Surrogate-model predictions

[ML-estimated HSE06] ZnTe (F-43m), P_Te-Sb_Zn pair (remark: shallow levels aren't counted): charge transition level (0/-1) below the conduction band minimum = 0.54 eV